AgGe$_3$ in I4/mmm by ML-r²SCAN => elastic constant (C44) 23.7 GPa
Sc$_4$CuGa$_3$ in P4/mmm by ML-r²SCAN => mean sound speed 3.30 km/s
LaPd$_8$P$_2$ in C2/m by ML-r²SCAN => resistivity times mean free path along best axis 14.9 ×10⁻¹⁶ Ω m²
Ag$_2$Rh$_2$GeS$_6$ in C2/m by ML-r²SCAN => hole density of states mass 2.59 m_e